Estimates, from a fitted model

For each compound: ML-estimated resistivity [μΩ cm]; ML-estimated Debye θ [K]
Li0.15Au2.85In4 is 23.3 151
GaPdPr is 103 205
Fe7.25Ir0.75N is 95 362
Ni2AlB2 is 29.0 590
La3AlAu5 is 106 154
YAlN is 37.3 487
CaNiAs is 54 308
PHfSn is 45.1 310
YScSb is 90 302
NbGeAs is 313 423
CoNi12Cu6 is 7.9 424
SrFe2As0.68P1.32 is 142 346
Sr2Ti2Al (Cmmm) is 100 249
CeOs3Al2 is 83 274
Ba3Mn4Sn13 is 205 194
TaPdEr5 is 144 164